Predictions of a model fitted to DFT for real and hypothetical materials (not first-principles results).

ML-r2SCAN+rVV10 with HSE06 band edges run on Mg3Se2S (Cc), Cr on Mg's site (remark: further charges may be stable) finished: (0/-) acceptor level above the valence band = 3.1 eV
ML-r2SCAN+rVV10 with HSE06 band edges run on YSiTe3 (R-3), Te-on-Si antisite defect (Te_Si) (remark: further charges may be stable) finished: (0/-) acceptor level above the valence band = 1.2 eV
ML-r2SCAN+rVV10 with HSE06 band edges run on BiSbTe3 (P2/m), Al on Sb's site (remark: further charges may be stable) finished: (0/-) acceptor level above the valence band = 0.8 eV
ML-r2SCAN with HSE06 band edges run on GaAlO3 (R32), Mg substitutional on Ga (Mg_Ga) (remark: further charges may be stable) finished: (0/-) acceptor level above the valence band = 1.3 eV
ML-HSE06 hybrid DFT run on KAsF6 (R-3m), Au substitutional on As (Au_As) (remark: further charges may be stable) finished: (0/-) acceptor level above the valence band = 3.4 eV
ML-r2SCAN with HSE06 band edges run on ZnSiSbP (I2_12_12_1), Li substitutional on Zn (Li_Zn) (remark: further charges may be stable) finished: (0/-) acceptor level above the valence band = 0.0 eV
ML-HSE06 hybrid DFT run on InAlSb2 (I-42d), Si on Sb's site (remark: further charges may be stable) finished: (0/-) acceptor level above the valence band = 0.0 eV
ML-r2SCAN with HSE06 band edges run on SrBaSbS3 (P2_12_12_1), Ga substitutional on Sb (Ga_Sb) (remark: further charges may be stable) finished: (0/-) acceptor level above the valence band = 1.3 eV
ML-HSE06 hybrid DFT run on Zn2Sn2As3P (C2), Rh substitutional on Sn (Rh_Sn) (remark: further charges may be stable) finished: (0/-) acceptor level above the valence band = 0.6 eV
ML-HSE06 hybrid DFT run on CaMg5Ta2O2N6 (P-1), Li substitutional on Mg (Li_Mg) (remark: further charges may be stable) finished: (0/-) acceptor level above the valence band = 0.1 eV
ML-HSE06 hybrid DFT run on MgAlAsSe (R3m), As-on-Se antisite defect (As_Se) (remark: further charges may be stable) finished: (0/-) acceptor level above the valence band = 0.7 eV
ML-HSE06 hybrid DFT run on Ca5Ga6O14 (Cmc2_1), Mg substitutional on Ga (Mg_Ga) (remark: further charges may be stable) finished: (0/-) acceptor level above the valence band = 0.9 eV